Estimated by a model fitted to DFT

surrogate HSE06 run on A-La2O3, C atom occupying an O site next to a Fe interstitial finished: binding energy (positive if they attract) (between neutral defects) = 1.74 eV
estimated HSE06 run on orthorhombic Si2N2O, Be on Si's site next to Na on Si's site finished: fixed-charge binding energy for Be_Si(-1) + Na_Si(-1) → Be_Si–Na_Si(-2) = 0.92 eV